Values estimated by a neural network for real and hypothetical materials.

crystal, symmetry, case, method, remark, result
cubic CoGe8Ni3, "Pm-3m, cubic", -, ML-DFT-r2SCAN, -, formation energy from the elements -0.1 eV per atom
orthorhombic Na2O4U, "Pccn, orthorhombic", -, ML-PBE0, -, predicted band-gap energy 4.8 eV
trigonal MgO8PbTa2, "P-31c, trigonal", -, ML-DFT-HSE06, -, ε∞ 4.5
PoO2, Fm-3m, "H on O's site, in the growth that favours it most", ML-r²SCAN with HSE06 band edges, further charges may be stable, formation energy ΔEf with the Fermi level at the center of the bandgap 0.3 eV